Rough figures, taken from calculations and perturbed at random

rhombohedral perovskite LaAlO3, N_O-H_i complex by approximate HSE06 -> binding energy with the Fermi level at the valence band's top -0.78 eV
4H-SiC in P63mc, nearest-neighbor pair of a Si_C substitution and Ge at a Si site by approximate HSE06 (remark: Ge_Si–Si_C(0) can rearrange into a lower defect) -> complex binding energy, Ge_Si(0) + Si_C(0) → Ge_Si–Si_C(0) 0.06 eV
diamond, Al in place of one C atom next to a Si atom occupying a C site by approximate HSE06 -> binding energy with the Fermi level at mid-gap -3 eV
ferroelectric orthorhombic HfO2, first-neighbour pair formed by Al on the Hf sublattice and F occupying one O site by approximate HSE06 (remark: the host may rearrange around Al_Hf–F_O(+2); the host may rearrange around Al_Hf(+1)) -> complex binding energy, Al_Hf(+1) + F_O(+1) → Al_Hf–F_O(+2) 0.25 eV
C-type Sc2O3, N on the O site next to Zr replacing a Sc atom by approximate HSE06 (remark: N_O–Zr_Sc(+5) has rearranged away from the named sites; N_O–Zr_Sc(+5) may not be converged) -> binding energy for N_O(+4) + Zr_Sc(+1) → N_O–Zr_Sc(+5) -1.32 eV
fluorite CaF2, nearest-neighbour configuration of H at an interstitial site and H at an interstitial site by approximate HSE06 -> binding energy (positive if they attract) (Fermi level at the conduction band's bottom) -0.1 eV
α-quartz SiO2, single O interstitial next to one As atom in place of a host Si atom by approximate HSE06 -> binding energy of the complex formed via As_Si(0) + O_i(-1) → As_Si–O_i(-1) 3.53 eV
sinoite (Si2N2O), C_N-H_i pair by approximate HSE06 -> neutral-state association energy 4.51 eV
GaSb-I, Ga on the Sb sublattice adjacent to one Zn atom in place of a host Ga atom by approximate HSE06 (remark: Ga_Sb(-1) may not be converged) -> binding energy (positive if they attract) (Ga_Sb(-1) + Zn_Ga(-1) → Ga_Sb–Zn_Ga(-2)) 0.36 eV
quartz-type GeO2, nearest-neighbor pair of a missing O atom and N at an O site by approximate HSE06 (remark: N_O–v_O(+1) has rearranged away from the named sites) -> charge-conserving binding energy for N_O(0) + v_O(+1) → N_O–v_O(+1) 2.52 eV
wurtzite ZnO in P63mc, Si on Zn's site next to a vacancy of Zn by approximate HSE06 -> binding energy (Fermi level at mid-gap) 1.97 eV
wurtzite GaN, S-on-N substitution paired with an empty N lattice site at nearest-neighbour distance by approximate HSE06 -> binding energy for all-neutral constituents 1.17 eV